Formula & Theory & Remark & Formation energy [eV atom⁻¹] \\
\hline
non-crystalline Ta$_2$O$_5$-SiO$_2$-Nb$_2$O$_5$ (43.4 mol% Ta$_2$O$_5$ and 11.6 mol% Nb$_2$O$_5$, balance SiO$_2$) & ML-r²SCAN+rVV10 & a learned potential made the glass & -2.98 \\